Approximate values from a learned model for possibly hypothetical materials.

Crystal & Symmetry & Case & Method & Remark & Result \\
\hline
CaO$_6$Sb$_2$ & P$\bar{1}$, triclinic & - & ML-r2SCAN & - & bulk modulus 107 GPa \\
H$_{18}$Sb$_{21}$Si & P$\bar{1}$, triclinic & - & ML-r2SCAN+rVV10 & - & hole mass 1.11 m_e \\
Ca$_3$O$_{16}$SeSrTe$_3$ & P1, triclinic & - & ML-DD-r2SCANH with spin-orbit coupling & - & estimated band gap 5.88 eV \\
AgScSe$_2$ (101) surface & P2$_1$2$_1$2$_1$, orthorhombic & from the bulk band edges & ML-HSE06 & - & ionization energy 5.85 eV \\
β-Al$_{1.25}$In$_{0.5}$Ga$_{0.25}$O$_3$/β-Al$_{0.5}$In$_{0.25}$Ga$_{1.25}$O$_3$ heterostructure, strained to β-Al$_{0.75}$In$_{0.5}$Ga$_{0.75}$O$_3$ (001) & - & - & an ML model of a dielectric-dependent hybrid + spin-orbit coupling & this method failed a lab check & hole barrier from the first layer into the second -0.26 eV \\
MgN$_2$O$_6$ & R3, rhombohedral & - & ML-r2SCAN+rVV10 & - & energy of formation -0.89 eV/atom \\
InAs$_{0.875}$Sb$_{0.125}$/MgSe heterostructure, strained to GaSb (001) & - & - & ML-HSE06 + spin-orbit coupling & this method failed a lab check & electron barrier from the first layer into the second 1.32 eV \\
cubic FeNi$_3$ (100)/hexagonal MoSe$_2$ (0001) junction & - & - & ML-r2SCAN+rVV10 & this method failed a lab check & work of separation 1.39 J/m² \\
Ag$_3$Al on a-HfSiO$_4$, with 2 O/nm² at the interface & - & - & ML-r2SCAN & a learned potential made the glass & unrelaxed work of separation 1.49 J/m² \\
MoB/Si (111) interface, with interfacial F & - & - & ML-r2SCAN & - & interface energy 0.48 J/m² \\
C10H16I2N2O2 & P21/c & - & ML-r2SCAN+rVV10 & without LO-TO splitting & top optical phonon 3364 cm-1 \\
N$_5$PSi$_2$Zn & P2$_1$, monoclinic & - & ML-r2SCAN & - & static permittivity 8.6 \\
Pm-3m Ti3InN(100) on I-42d AgGaS2(110) & - & - & ML-r2SCAN+rVV10 & this method failed a lab check & work of separation 2.19 J/m² \\
In0.6875Al0.3125As/In0.25Al0.75As0.875Sb0.125 on InP(001) & - & - & ML-HSE06 + spin-orbit coupling & this method failed a lab check & hole barrier from the first layer into the second 0.07 eV \\
B$_4$O$_8$Si (130) surface & C2, monoclinic & - & ML-PBEsol & - & surface energy 0.84 J/m2 \\
As$_4$O$_9$Y$_2$ & P$\bar{1}$, triclinic & - & ML-r2SCAN & - & static permittivity 9.4 \\
TaTi$_2$Zn & P4/mmm, tetragonal & - & ML-r2SCAN & - & energy of formation -0.08 eV/atom \\
largely disordered SrTi on a-Al$_2$O$_3$ & - & - & ML-r2SCAN & a learned potential made the glass & unrelaxed work of separation 3.44 J/m² \\
Ca$_2$O$_4$Si & Fddd, orthorhombic & - & ML-r2SCAN & - & electronic permittivity 2.90 \\
HfNi2Ga on Si(110), with segregated S & - & - & ML-r2SCAN with HSE06 band edges & this method failed a lab check & electron barrier 0.38 eV \\
Mg$_2$Na$_2$O$_3$ & P2$_1$/c, monoclinic & - & ML-r2SCAN & - & mean electron mass 0.40 m_e \\
β-AlIn$_{0.5}$Ga$_{0.5}$O$_3$/β-Al$_{0.75}$Ga$_{1.25}$O$_3$ heterostructure, strained to β-In$_{0.25}$Ga$_{1.75}$O$_3$ (001) & - & - & an ML model of a dielectric-dependent hybrid + spin-orbit coupling & this method failed a lab check & hole barrier from the first layer into the second 0.00 eV \\
crystalline Hf$_3$TaN$_4$ on a-HfO$_2$ & - & - & ML-r2SCAN & a learned potential made the glass & unrelaxed work of separation 1.41 J/m² \\
CoCuO$_5$V (100) surface & Pnma, orthorhombic & from the bulk band edges & ML-r2SCAN+U & - & ionization energy 7.44 eV \\
OsO$_2$/CdSe (0001) interface & - & - & ML-r2SCAN & - & interface energy 0.08 J/m² \\
Sr2ScGaS5 & Cmc21 & N on S's site & ML-HSE06 & further charges may be stable & transition level above valence band (+1/0) 0.73 eV \\
FeGeMg$_2$ & P4/mmm, tetragonal & - & ML-r2SCAN & - & bulk modulus 67 GPa \\
CsHgSe$_3$Y & Cmcm, orthorhombic & - & ML-r2SCAN and r2SCAN+rVV10 & - & static permittivity 13.0 \\
melt-quenched amorphous tantalum silicon strontium oxide (Ta$_{0.57}$Si$_{0.32}$Sr$_{0.11}$O$_{2.175}$) & - & - & ML-HSE06 & a learned potential made the glass & estimated gap with tail states 4.89 eV \\
a-Zr-B-Ti-W (26 at.% B, 12 at.% Ti and 7 at.% W, balance Zr) & - & - & ML-r2SCAN & a learned potential made the glass & density 6.81 g/cm³ \\
α-Al (111)/cubic SrO (100) & - & - & ML-r2SCAN+rVV10 with HSE06 band edges & this method failed a lab check & electron barrier 0.98 eV \\
RbS$_2$Sc (01$\bar{1}$2) surface & R$\bar{3}$m, rhombohedral & from the bulk band edges & ML-r2SCAN+rVV10 & - & ionization energy 4.73 eV \\